# Surrogate-model predictions for materials that may not exist (not simulated directly)

When PbCo(SeO3)2 in Pna21, No. 33 is calculated with ML-DFT-HSE06, the optical permittivity ε_opt is 3.9. When BaYbCo4O7 in Cc, No. 9 is calculated with ML-DFT-HSE06, the optical permittivity ε_opt is 4.4. When Be2Ta2O7 in Cmcm, No. 63 is calculated with ML-r2SCANh, the optical permittivity ε_opt is 4.0. When NGO in R3, No. 146 is calculated with ML-DFT-r2SCAN, the optical permittivity ε_opt is 4.4.